formula & symmetry & system & functional & result \\
\hline
Sc$_5$Ge$_2$Bi & I4/mcm & - & ML-r2SCAN & crystal binding energy relative to isolated atoms 4.5 eV per atom \\
AuAl$_8$ & I4/mmm & - & ML-r2SCAN & real part of the relative permittivity at 633 nm -40 \\
Hg$_2$Sr$_2$Se$_3$I$_2$ & F$\bar{4}$3m & - & ML-r2SCAN+rVV10 & mass density 5.7 g cm⁻³ \\
Be$_2$GeO$_4$ & I$\bar{4}$2m & - & ML-r2SCAN & average LO phonon energy 107 meV \\
PdCd$_4$Nb$_4$Be$_2$ & I4/mcm & - & ML-r2SCAN & −ε$_1$/ε$_2$ at 633 nm 0.1 \\
AgCs$_2$Te & Cmcm & 300 K & ML-r2SCAN+rVV10 & lattice thermal conductivity 0.5 W/mK \\
Al$_2$Rh$_6$La$_3$ & Im$\bar{3}$m & - & ML-r2SCAN & crystal binding energy relative to isolated atoms 5.5 eV per atom \\
InZnMn$_2$ & P4/mmm & - & ML-r2SCAN & imaginary part of the interband dielectric function at 1.5 eV 21 \\